Estimated by a model fitted to DFT

1. monoclinic HfO2 [P21/c], As on Hf's site next to As on Hf's site: ML-estimated DFT-HSE06 binding energy (positive if they attract) (As_Hf(-1) + As_Hf(+1) → As_Hf–As_Hf(0)) 0.74 eV
2. ZrO2 [P21/c], Ge migration by the interstitial mechanism, monoclinic, charge -2: ML-DFT-HSE06 migration barrier 1.82 eV
3. 4H-SiC [P63mc], interstitial K next to interstitial N: ML-predicted DFT-HSE06 (remark: shallow levels aren't counted) transition level above valence band (+1/0) 1.29 eV
4. gallium(III) nitride (GaN), Y_Ga-P_N complex: ML-DFT-HSE06 (remark: shallow levels aren't counted) transition level above valence band (+5/+4) 0.04 eV